Calculated results with some random noise added

crystal & symmetry & case & theory & remark & result \\
\hline
β-Si3N4 & P63/m & carbon on the silicon site paired with a vacancy on the nitrogen site & approximate HSE06 & C_Si–v_N(-3) can rearrange into a lower defect; C_Si–v_N can rearrange into a lower defect & stabilization energy of the pair in C_Si(-2) + v_N(-1) → C_Si–v_N(-3) 1.68 eV \\
monoclinic ZrO2 & - & Ca_Zr-Ge_Zr pair & approximate HSE06 & the host may rearrange around Ca_Zr–Ge_Zr(0); the host may rearrange around Ca_Zr(0) & binding energy with pair and constituents neutral 1.19 eV \\
GaAs & F-43m & carbon migration by the interstitial mechanism, zinc-blende, charge 0, unpaired electrons: 2 & approximate r2SCAN & The search reached its limit of time before it had tried every likely hop, so a lower path is likelier than usual; If the spin changes on the way, to 0 unpaired electrons, the barrier in r2SCAN could be as low as 0.86 eV; If the spin changes on the way, to 0 unpaired electrons, the barrier in HSE06 could be as low as 0.87 eV & migration energy (in all three dimensions) 1.32 eV \\
alpha-Al2O3 & R-3c & F on O's site next to a vacancy of O & approximate HSE06 & - & complex binding energy, F_O(+1) + v_O(+2) → F_O–v_O(+3) -0.47 eV \\
bulk hexagonal BN & - & C substituting for N paired with O replacing a N atom & approximate HSE06 & - & thermodynamic +1/0 level above the valence band 0.97 eV \\
quartz (SiO2) & P3221 & single Hf atom replacing Si immediately neighbouring the Li_i defect & approximate HSE06 & the host may rearrange around Hf_Si–Li_i(-1) & thermodynamic +1/-1 level above the valence band 6.75 eV \\
silicon & - & B on Si's site next to a vacancy of Si & approximate HSE06 & - & binding energy (positive if they attract) (B_Si(-1) + v_Si(+1) → B_Si–v_Si(0)) 0.48 eV \\
monoclinic HfO2 & P21/c & nearest-neighbour pair of S occupying one O site and a single Nb atom replacing Hf & approximate HSE06 & a level of Nb_Hf–S_O may be missing & (+3/+1) level measured from the valence band maximum 1.56 eV \\
bixbyite In2O3 & - & carbon replacing an oxygen atom paired with tin on the indium site & approximate HSE06 & - & binding energy (positive if they attract) (between neutral defects) -0.04 eV \\
CaF2 & - & interstitial Cl in charge state -1, fluorite-type & approximate r2SCAN & In r2SCAN a form with the displaced host atom further from the guest, or the host further rearranged, lies up to 0.5 eV below the lowest compact form; The lowest form's or the saddle's largest moves, in the smaller cell and then in HSE06, add up to over 0.8 Å, so HSE06's value is less sure & migration barrier (in all three dimensions) 0.58 eV \\
4H-SiC & - & first-neighbour pair formed by a single C vacancy and Al substituting for Si & approximate HSE06 & - & -1/-2 level, VBM-referenced 2.99 eV \\
diamond-cubic Ge & Fd-3m & complex of C at a site normally held by Ge and substitutional N on the Ge site at nearest-neighbour separation & approximate HSE06 & - & binding energy (positive if they attract) (between neutral defects) 0.37 eV \\
zinc-blende InP & - & Ti on interstitial sites in charge state +4 & approximate HSE06 & - & kinetic barrier to long-range diffusion (in all three dimensions) 1.91 eV \\
wurtzite AlN & - & V_Al defect immediately neighbouring substitutional Zn on the Al site & approximate HSE06 & Zn_Al–v_Al(-4) may not be converged; Zn_Al–v_Al can rearrange into a lower defect; v_Al can rearrange into a lower defect & binding energy when E_F lies at the conduction band's bottom -1.47 eV \\
wurtzite BeO & - & F_O-H_i pair & approximate HSE06 & - & location of ε(+2/0) above the valence band edge 4.49 eV \\
SnO & P4/nmm & K_i with charge +1, tetragonal & approximate r2SCAN & - & long-range migration barrier (within the (0 0 1) plane) 0.61 eV \\
zircon, ZrSiO4 & - & La_Zr-La_Zr complex & approximate HSE06 & - & Fermi-level-dependent binding energy at the valence band's top 0.21 eV \\
ZnTe & - & mobile interstitial Ge in charge state +2, zinc-blende & approximate HSE06 & - & migration barrier (in all three dimensions) 1.32 eV \\
Hf0.5Zr0.5O2 in hafnia's polar orthorhombic form, with Hf and Zr in alternate (001) planes & - & Ga substituting for Hf paired with F substituting for O at nearest-neighbour distance & approximate HSE06 & - & transition level above valence band (+1/0) 0.28 eV \\
beta-Ga2O3 & C2/m & single In atom replacing Ga and S at a site normally held by O side by side & approximate HSE06 & In_Ga–S_O(+4) may not be converged; S_O(+4) may not be converged; the host may rearrange around S_O(+4) & binding energy (positive if they attract) (In_Ga(0) + S_O(+4) → In_Ga–S_O(+4)) -0.25 eV \\
hexagonal La2O3 & - & Hf on La's site next to Sr on La's site & approximate HSE06 & - & stabilization energy of the pair in Hf_La(-1) + Sr_La(-1) → Hf_La–Sr_La(-2) 0.05 eV \\
Y3Al5O12 & Ia-3d & Ge atom at an interstitial site [+4], garnet & approximate r2SCAN & r2SCAN's barrier changed by -0.59 eV from the smaller supercell to the larger, so it may not be converged in the cell's size; In r2SCAN a form with the displaced host atom further from the guest, or the host further rearranged, lies up to 0.6 eV below the lowest compact form & migration barrier (in all three dimensions) 1.38 eV \\
Sc2O3 & Ia-3 & interstitial Cu in the +1 charge state, bixbyite & approximate HSE06 & - & migration barrier (in all three dimensions) 0.36 eV \\
wurtzite GaN & - & P on N's site next to interstitial F & approximate HSE06 & - & +1/-1 thermodynamic level (from VBM) 0.96 eV \\
TiN & Fm-3m & vacancy-mediated W diffusion, rock-salt, on Ti's site, paired with a vacancy of Ti & approximate r2SCAN & - & long-range migration barrier (in all three dimensions) 4.25 eV \\
Y2O3 & Ia-3 & C migration by the vacancy mechanism, bixbyite, on O's site, paired with a vacancy of O, charge -2 & approximate r2SCAN & At the highest saddle the closed shell isn't the lowest electronic state & activation energy for migration (in all three dimensions) 2.33 eV \\
zinc-blende SiGe & - & F_i-H_i complex, an ordered alloy & approximate HSE06 & F_i(+1) can rearrange into a lower defect; F_i can rearrange into a lower defect & complex binding energy with E_F at the valence band's top 0.34 eV \\
zinc-blende CdTe & - & single Te vacancy in the first coordination shell of Na occupying one Cd site & approximate HSE06 & - & binding energy (positive if they attract) (Na_Cd(-1) + v_Te(0) → Na_Cd–v_Te(-1)) 0.73 eV \\
quartz-type GeO2 & - & Al on Ge's site next to N on O's site & approximate HSE06 & - & E(+1/0) − E_VBM 2.28 eV \\
cubic diamond (C) & - & substitutional Sn on the C sublattice paired with Sn on the C site & approximate HSE06 & Sn_C–Sn_C(+1) may not be converged & binding energy of the complex formed via Sn_C(0) + Sn_C(0) + h⁺ → Sn_C–Sn_C(+1) -2.48 eV \\
wurtzite ZnO & P63mc & Ag_Zn-S_O complex & approximate HSE06 & - & binding energy (positive if they attract) (Ag_Zn(-1) + S_O(0) → Ag_Zn–S_O(-1)) 0.11 eV \\
BAs & F-43m & Ta migration by the interstitial mechanism, zinc-blende, charge 0, unpaired electrons: 1 & approximate HSE06 & - & migration energy (in all three dimensions) 3.73 eV \\